Estimated by a model fitted to DFT

{"formula": "tetragonal ThOS(001)/rhombohedral RbLuS2(0001) junction", "xc": "ML-predicted r2SCAN+rVV10", "work of separation [J/m²]": 0.3}
{"formula": "P213 RhSi(111) on R-3m NaTmS2(0001)", "xc": "ML-predicted r2SCAN+rVV10", "remark": "this method failed a lab check: work of separation", "work of separation [J/m²]": 1.1}
{"formula": "Cu(001) in contact with ε-TaN-structured TaN(10−11)", "xc": "ML-predicted r2SCAN+rVV10", "remark": "this method has passed no lab check, and failed one on pairs that react", "work of separation [J/m²]": 2.8}
{"formula": "β′-TaRu(111)/monoclinic Y2Si2O7(110) junction", "xc": "ML-predicted r2SCAN+rVV10", "remark": "this method failed a lab check: work of separation", "work of separation [J/m²]": 1.9}
{"formula": "Imma BaAg2(112) on Pnma Pt2Ge3(100)", "xc": "ML-predicted r2SCAN+rVV10", "work of separation [J/m²]": 2}
{"formula": "Na(110) on SrO(110) (rock salt structure)", "xc": "ML-predicted r2SCAN+rVV10", "remark": "this method failed a lab check: a work of adhesion's change between two substrates", "work of separation [J/m²]": 0.8}
{"formula": "K(110) in contact with CaF2(110)", "xc": "ML-predicted r2SCAN+rVV10", "remark": "this method failed a lab check: a work of adhesion's change between two substrates", "work of separation [J/m²]": 0.4}
{"formula": "cubic YMg(100)/orthorhombic IrSi(011) junction", "xc": "ML-predicted r2SCAN+rVV10", "work of separation [J/m²]": 3.5}
{"formula": "P-6m2 WN(10-12) on R-3m Bi2GeTe4(0001)", "xc": "ML-predicted r2SCAN+rVV10", "remark": "this method failed a lab check: work of separation", "work of separation [J/m²]": 1.7}
{"formula": "Pm-3m Ba3SnO(100) on Pm-3m LaAlO3(110)", "xc": "ML-predicted r2SCAN+rVV10", "remark": "this method failed a lab check: work of separation", "work of separation [J/m²]": 1.2}
{"formula": "TaN(10-10) [P-6m2]/tetragonal Ni2B(211) junction", "xc": "ML-predicted r2SCAN+rVV10", "work of separation [J/m²]": 2.6}
{"formula": "orthorhombic Ru2Si(010)/antifluorite Na2O(110) junction", "xc": "ML-predicted r2SCAN+rVV10", "remark": "this method failed a lab check: work of separation", "work of separation [J/m²]": 1.7}
{"formula": "tetragonal ZnGeP2(100)/orthorhombic CoAsS(100) junction", "xc": "ML-predicted r2SCAN+rVV10", "work of separation [J/m²]": 1.2}
{"formula": "P63/mmc Hf(10-11) on P63/mmc LaSeF(10-10)", "xc": "ML-predicted r2SCAN+rVV10", "remark": "this method failed a lab check: work of separation", "work of separation [J/m²]": 1.3}
{"formula": "Pb(001) in contact with B-terminated YB2(0001)", "xc": "ML-predicted r2SCAN+rVV10", "remark": "this method has passed no lab check, and failed one on pairs that react", "work of separation [J/m²]": 2.2}
{"formula": "tetragonal PdHg(110)/cubic Si(111) junction", "xc": "ML-predicted r2SCAN+rVV10", "remark": "this method failed a lab check: work of separation", "work of separation [J/m²]": 2.3}
{"formula": "hexagonal LaGa2(0001)/hexagonal Ru(10-10) junction", "xc": "ML-predicted r2SCAN+rVV10", "work of separation [J/m²]": 3.9}
{"formula": "hexagonal Nb2AlC(0001)/cubic LaRh2(111) junction", "xc": "ML-predicted r2SCAN+rVV10", "work of separation [J/m²]": 3.4}
{"formula": "NiAs-type RhTe(10-11)/hexagonal Hf5Ge3(0001) junction", "xc": "ML-predicted r2SCAN+rVV10", "work of separation [J/m²]": 3.4}
{"formula": "orthorhombic SrRuO3(010)/cubic LaH2(110) junction", "xc": "ML-predicted r2SCAN+rVV10", "work of separation [J/m²]": 3.8}
{"formula": "orthorhombic YGe3(010)/cubic YbHg(100) junction", "xc": "ML-predicted r2SCAN+rVV10", "work of separation [J/m²]": 2.5}
{"formula": "rhombohedral Y2C(0001)/rhombohedral Ba3As2O8(0001) junction", "xc": "ML-predicted r2SCAN+rVV10", "remark": "this method failed a lab check: work of separation", "work of separation [J/m²]": 0.5}
{"formula": "defect chalcopyrite ZnAl2Te4(100)/orthorhombic KAuO2(010) junction", "xc": "ML-predicted r2SCAN+rVV10", "work of separation [J/m²]": 0.3}
{"formula": "cubic LaSn3(111)/cubic RhSi(111) junction", "xc": "ML-predicted r2SCAN+rVV10", "work of separation [J/m²]": 2.9}